# Machine-learning estimates for materials that may not exist (not calculations)

compound & symmetry & case & theory & remark & result \\
\hline
Hf3TaN2 & Cmcm & - & ML-DFT-HSE06 & - & estimated band gap 0.00 eV \\
Au(111) on Al2SiO5(001) (andalusite structure) & - & - & ML-r2SCAN+rVV10 & this method failed a lab check & work of separation (WoS) 0.67 J m⁻² \\
amorphous 86.4TiO2–13.6Nb2O5 (mol%) & - & - & ML-DFT-r2SCAN & a learned potential made the glass & static relative permittivity ε_r 30.7 \\
monolayer SnS on Rh(100) & - & - & ML-r2SCAN+rVV10 & - & work of adhesion W_adh for rigid separation 3.02 J m⁻² \\
cubic InAs(110)/rhombohedral RbLaS2(10-14) interface & - & - & ML-r2SCAN+rVV10 with HSE06 band edges & - & hole barrier from the film into the substrate 1.43 eV \\
phosphorus(V) oxide & Pnma & carbon incorporated on the oxygen sublattice & ML-DFT-HSE06 & further charges may be stable & (-/0) charge transition level above the VBM 4.51 eV \\
Al3Sc(111)/Mg-terminated KMgF3(001) (cubic perovskite structure) stack & - & - & ML-r2SCAN+rVV10 with HSE06 band edges & - & Φ_Bn 3.83 eV \\
bilayer Ti2PSe2 & - & - & ML-r2SCAN+rVV10 & this method failed a lab check & interlayer separation energy 0.374 J m⁻² \\